| formula | space group | theory | incompressibility [GPa] |
|---|---|---|---|
| PtBrI | R-3m | ML-r2SCAN+rVV10 | 17.5 |
| hafnium lanthanum nitride HfLa$_{2}$N$_{3}$ | I4/mmm, no. 139 | ML-r2SCAN | 157 |
| In$_{3}$Sb$_{2}$As | I4$_{1}$/acd, no. 142 | ML-r2SCAN+rVV10 | 48.6 |
| Na$_{5}$Co$_{2}$Se$_{4}$Cl | I4mm, no. 107 | ML-r2SCAN | 31.7 |
| KCd(CO$_{3}$)F | R$\bar{3}$m, no. 166 | ML-r2SCAN | 58 |
| Mo$_{3}$(PO$_{4}$)$_{2}$ | P$\bar{4}$2$_{1}$c, no. 114 | ML-r2SCAN+U | 152 |
| intermetallic ScFeAu$_{5}$ | P4/mmm, no. 123 | ML-r2SCAN | 132 |
| intermetallic Hf$_{5}$Mg$_{4}$Ru$_{4}$ | R3m, no. 160 | ML-r2SCAN | 109 |
| Li$_{4}$Pt$_{3}$Co(VO$_{4}$)$_{4}$ | Pm, no. 6 | ML-r2SCAN+U | 111 |
| Al4Ga11Fe17O36 | R-3 | ML-r2SCAN+U | 184 |
| intermetallic KAu$_{2}$In$_{9}$ | P6/mmm, no. 191 | ML-r2SCAN | 42.8 |
| Mg$_{3}$Al$_{4}$Zn$_{3}$Mo$_{3}$W$_{9}$N$_{24}$ | I$\bar{4}$m2, no. 119 | ML-r2SCAN | 290 |
| InHIr$_{6}$W | Pmmm, no. 47 | ML-r2SCAN | 306 |
| scandium boride Sc$_{2}$B | R$\bar{3}$m, no. 166 | ML-r2SCAN | 77 |
| intermetallic Zr$_{2}$Ir$_{3}$Ga | P6$_{3}$/mmc, no. 194 | ML-PBEsol | 231 |
| Ag$_{2}$AuAsS$_{4}$ | I$\bar{4}$, no. 82 | ML-r2SCAN | 60 |
| TaTlIn$_{2}$CoO$_{5}$ | Pnma, no. 62 | ML-r2SCAN | 73 |
| intermetallic Co$_{2}$Ni$_{4}$Zn | C2/m, no. 12 | ML-r2SCAN | 200 |
| strontium yttrium silicide SrYSi$_{3}$ | P4$_{2}$/mnm, no. 136 | ML-r2SCAN+rVV10 | 69 |
| scandium technetium nitride Sc$_{3}$TcN$_{4}$ | P$\bar{3}$m1, no. 164 | ML-r2SCAN | 239 |
| Mg3Ag7Pd5Pt | P2/c | ML-r2SCAN | 122 |
| strontium calcium gold phosphide Sr$_{2}$CaAu$_{7}$P$_{3}$ | I$\bar{4}$m2, no. 119 | ML-r2SCAN | 87 |
| indium silver aluminum silicide In$_{3}$AgAl$_{3}$Si$_{2}$ | P$\bar{6}$2m, no. 189 | ML-r2SCAN | 70 |
| intermetallic Zn$_{2}$CuPtAu | P$\bar{3}$m1, no. 164 | ML-r2SCAN | 153 |